Read every value below as a machine-learned estimate of what the stated method would give, not as a calculation or measurement. Some random noise has been added.

Modelling an overlayer of CuPd(110) on RuO₂(100) with C at 13.4 atoms per nm² at the buried interface (remark: this method has passed no lab check, and failed one on pairs that react) with surrogate r2SCAN+rVV10, one finds that the relaxed separation work (lower of the values for leaving the impurity on the film or on the substrate) is about 1.04 J/m^2.
Using surrogate r2SCAN+rVV10, we find that the work of separation (relaxed, with the impurity staying on whichever surface gives the lower energy) for a film of Ag(111) on NiSi₂(111) with S at a dose of 4.0e14 cm^-2 at the interface (remark: this method has passed no lab check, and failed one on pairs that react) is 1.3 J/m^2.
Within surrogate r2SCAN+rVV10, the relaxed work of adhesion for LaScO₃(100) covered first with Mn at an areal density of 10.9 nm^-2 and then with AgMg(110) (remark: this method failed a lab check: a work of adhesion's change between two substrates) comes to 2.0 J/m^2.
[surrogate DFT-r2SCAN] The relaxed interfacial work of separation for Pd(001) on SrMoO₃(110) with an amount of N equivalent to 1/3 ML trapped beneath the film (remark: not checked against measurements) is 1.2 J/m^2.
In this work, the relaxed work of adhesion for the Mo(110)/Mo-terminated SrMoO₃(001) interface with 1.4e15 F atoms per square centimetre (remark: not checked against measurements) at the surrogate DFT-r2SCAN level is about 1.0 J/m^2.
